Machine-learning estimates, not calculations

Ga migration by the interstitial mechanism in AlAs (space group F-43m) (zinc-blende, charge -1) was studied in surrogate r2SCAN, where its kinetic barrier to long-range diffusion equals 1.04 eV. The -1 state of Re_Si + V_Si complex in 4H-SiC was studied in ML-r2SCAN, where its migration energy equals 4.03 eV. Within ML-predicted HSE06, Br substituting O and migrating via a O vacancy, q = +3 in anatase TiO2 is found to have a rate-limiting migration barrier of 2.06 eV. Vacancy-mediated Y_B (V_B partner) in the +1 charge state in BAs (space group F-43m) (zinc-blende) was studied in ML-predicted r2SCAN, where its migration barrier equals 4.25 eV. Vacancy-mediated P diffusion in Ga2O3 (space group C2/m) (β-phase, on Ga's site, paired with a vacancy of Ga, charge -3) was studied in ML-r2SCAN, where its activation energy for migration equals 3.21 eV. Within estimated HSE06, Sr hopping via vacancies in Si (space group Fd-3m) (diamond-cubic, on Si's site, paired with a vacancy of Si, charge +2) is found to have a migration barrier of 2.43 eV. Nb(i) in charge state +5 in Y3Al5O12 (space group Ia-3d) (garnet) was studied in ML-estimated HSE06, where its rate-limiting migration barrier equals 1.77 eV. Within ML-estimated HSE06, Zn-site Be with an adjacent Zn vacancy carrying total charge -2 in ZnTe (space group F-43m) (zinc-blende) is found to have a long-range migration barrier of 1.5 eV. Within ML-r2SCAN, vacancy-mediated Sb_Zn (V_Zn partner) in charge state +1 in ZnSe (space group F-43m) (zinc-blende) is found to have a migration energy of 1.79 eV. Within ML-estimated HSE06, Hf_i in the +2 charge state in CdTe (zinc-blende) is found to have a rate-limiting migration barrier of 1.24 eV. Ga in interstitial configuration, q = -1 in zinc-blende InP was studied in estimated HSE06, where its hopping barrier for long-range diffusion equals 1.03 eV. C(i), q = -1 in Ge (space group Fd-3m) (diamond-cubic) was studied in ML-r2SCAN, where its rate-limiting migration barrier equals 0.45 eV. The interstitial Mo atom carrying total charge +1 in AlN (space group P63mc) (wurtzite) was studied in surrogate HSE06, where its activation energy for migration equals 2.04 eV. Sc_int carrying total charge +1 in Cu2O (space group Pn-3m) (cuprite) was studied in surrogate r2SCAN, where its migration barrier equals 0.46 eV. Within estimated r2SCAN, the B interstitial with charge +1 in InGaZnO4 (space group P2/m) (ordered crystalline) is found to have a rate-limiting migration barrier of 1.3 eV. C_O with a neighbouring V_O in the +2 charge state in ZnO (space group P63mc) (wurtzite) was studied in ML-r2SCAN, where its diffusion barrier equals 1.62 eV. Si on Zn moving with a neighbouring V_Zn [0] in zinc-blende ZnS was studied in ML-estimated r2SCAN, where its migration barrier equals 2.14 eV. The interstitial Br atom with charge +1 in rutile SnO2 was studied in surrogate HSE06, where its hopping barrier for long-range diffusion equals 0.56 eV. Within estimated HSE06, the +2 state of the interstitial Cu atom in BN (space group P63/mmc) (hexagonal) is found to have a kinetic barrier to long-range diffusion of 0.36 eV. Interstitial Se [+4] in rutile GeO2 was studied in ML-estimated r2SCAN, where its migration enthalpy equals 1.9 eV. Hf(Sc) diffusing via V(Sc) in the -2 charge state in Sc2O3 (space group Ia-3) (bixbyite) was studied in surrogate r2SCAN, where its activation energy for migration equals 3.16 eV. Vacancy-mediated vanadium diffusion on the C sublattice in tantalum carbide (space group Fm3̄m) (rock-salt) was studied in ML-estimated DFT (r2SCAN), where its migration barrier equals 3.86 eV. The -2 state of Ge_Be + V_Be complex in BeO (wurtzite) was studied in estimated r2SCAN, where its diffusion barrier equals 2.29 eV. Within ML-predicted HSE06, Hf_i, q = 0 in SiO2 (α-quartz) is found to have a kinetic barrier to long-range diffusion of 1.36 eV. Co migration by the interstitial mechanism in ZrO2 (space group P21/c) (monoclinic, charge +2) was studied in ML-estimated HSE06, where its migration energy equals 3.1 eV. As interstitial in the +5 charge state in LiTaO3 (space group R3c) (rhombohedral) was studied in ML-r2SCAN, where its migration barrier equals 3.06 eV.